Learned estimates of DFT results for real and hypothetical materials (not calculations):

## Pm-3m HoHg(110) on P-6m2 WN(0001)
ML-r2SCAN+rVV10 results
remark: this method failed a lab check
work per unit area to separate the interface into two free surfaces: 4.34 J/m²

## film of rhombohedral Y2C(0001) on orthorhombic Ta3N5(001)
ML-r2SCAN+rVV10 results
remark: this method failed a lab check
work per unit area to separate the interface into two free surfaces: 3.18 J/m²

## film of tetragonal AgAlSe2(101) on tetragonal Hf3Te2(001)
ML-r2SCAN+rVV10 results
remark: this method failed a lab check
work per unit area to separate the interface into two free surfaces: 0.30 J/m²

## film of monoclinic ZrSe3(101) on KY(100) [Pm-3m]
ML-r2SCAN+rVV10 results
remark: this method failed a lab check
work per unit area to separate the interface into two free surfaces: 2.19 J/m²

## Cmcm HfGe2(010) on P-4m2 AlInP2(100) [zincblende (110)]
ML-r2SCAN+rVV10 results
remark: this method failed a lab check
work per unit area to separate the interface into two free surfaces: 1.79 J/m²

## film of trigonal TiTe2(0001) on hexagonal CaAgAs(10-10)
ML-r2SCAN+rVV10 results
remark: this method failed a lab check
work per unit area to separate the interface into two free surfaces: 0.80 J/m²

## I4/mmm Ba2HfS4(001) on R-3m B(10-11)
ML-r2SCAN+rVV10 results
remark: this method failed a lab check
work per unit area to separate the interface into two free surfaces: 1.53 J/m²

## P63/mmc SrIn2P2(0001) on P21 HfZrO4(001) [ferroelectric hafnia (100)]
ML-r2SCAN+rVV10 results
remark: this method failed a lab check
work per unit area to separate the interface into two free surfaces: 1.01 J/m²

## film of cubic Mg2Sn(110) on TiO2(100) [P4_2/mnm]
ML-r2SCAN+rVV10 results
remark: this method failed a lab check
work per unit area to separate the interface into two free surfaces: 1.14 J/m²

## film of fcc Ag(110) on rhombohedral CuFeO2(01-12)
ML-r2SCAN+rVV10 results
remark: this method failed a lab check
work per unit area to separate the interface into two free surfaces: 1.15 J/m²

## P-62m TaN(11-20) on P42/mnm GeO2(100)
ML-r2SCAN+rVV10 results
remark: this method failed a lab check
work per unit area to separate the interface into two free surfaces: 1.76 J/m²

## film of fcc Al(100) on D03 LaMg3(111)
ML-r2SCAN+rVV10 results
remark: this method failed a lab check
work per unit area to separate the interface into two free surfaces: 2.03 J/m²

## film of trigonal ZrS2(0001) on cubic GaAs(111)B
ML-r2SCAN+rVV10 results
remark: this method failed a lab check
work per unit area to separate the interface into two free surfaces: 0.44 J/m²

## film of hexagonal CrSi2(10-10) on hexagonal PtSn(10-10), lattice match 2
ML-r2SCAN+rVV10 results
remark: this method failed a lab check
work per unit area to separate the interface into two free surfaces: 2.38 J/m²

## film of rhombohedral Ga2O3(01-12) on tetragonal SnO2(101)
ML-r2SCAN+rVV10 results
remark: this method failed a lab check
work per unit area to separate the interface into two free surfaces: 2.76 J/m²

## film of fluorite-type NiSi2(110) on orthorhombic BaZnF4(110)
ML-r2SCAN+rVV10 results
remark: this method failed a lab check
work per unit area to separate the interface into two free surfaces: 0.70 J/m²

## P4/mbm V3B2(100) on Pca21 HfO2(100)
ML-r2SCAN+rVV10 results
remark: this method failed a lab check
work per unit area to separate the interface into two free surfaces: 2.84 J/m²

## film of tetragonal Mn3Ga(001) on cubic Cs2TeCl6(110)
ML-r2SCAN+rVV10 results
remark: this method failed a lab check
work per unit area to separate the interface into two free surfaces: 1.01 J/m²

## film of pyrochlore Bi2Ru2O7(100) on cubic CaS(100)
ML-r2SCAN+rVV10 results
remark: this method failed a lab check
work per unit area to separate the interface into two free surfaces: 0.86 J/m²

## film of hexagonal GaS(0001) on orthorhombic BaTiO3(100)
ML-r2SCAN+rVV10 results
remark: this method failed a lab check
work per unit area to separate the interface into two free surfaces: 0.40 J/m²

## film of cubic SrO(100) on bcc Mo(111)
ML-r2SCAN+rVV10 results
remark: this method failed a lab check
work per unit area to separate the interface into two free surfaces: 1.54 J/m²

## film of L10 MnPt(101) on L12 VIr3(100)
ML-r2SCAN+rVV10 results
remark: this method failed a lab check
work per unit area to separate the interface into two free surfaces: 4.93 J/m²

## film of L12 NbRh3(110) on cubic AlP(110)
ML-r2SCAN+rVV10 results
remark: this method failed a lab check
work per unit area to separate the interface into two free surfaces: 3.61 J/m²

## film of tetragonal Sr4P2O(001) on hexagonal K3P(0001)
ML-r2SCAN+rVV10 results
remark: this method failed a lab check
work per unit area to separate the interface into two free surfaces: 0.53 J/m²